Estimates, from a fitted model

# ML-estimated mean atomic volume [Å³]; ML-estimated thermal conductivity [W/m·K]; ML-estimated characteristic Debye temperature [K]
LaNb0.1Ta0.9O4 | 13.63 1.94 392
O2RbY | 16.95 4.14 400
Mg3Nd4C3O12 | 12.08 2.85 458
HgBr3 | 32.9 0.472 103
Co2NbKSe4 (space group Ama2) | 23.7 1.50 181
Tl8Rb2Se13 | 30.0 0.359 127
Ba3GaN3 | 22.6 1.52 244
Fe2CaSe4 | 22.5 2.24 207
LiYS2 | 20.5 3.29 353
Mo4H2O13 | 12.66 2.90 328
MoO1.83Se0.17 | 11.47 10.0 513
MnH8Zr4OCl3 (space group Cmc2_1) | 12.68 1.99 348
In2Mn3GeO8 | 12.13 3.45 434
RuAlLaSrO6 | 11.81 2.97 495
GeH8Ti4Cl2S2 | 11.85 2.90 397
Bi3InK2S7 | 26.5 0.74 204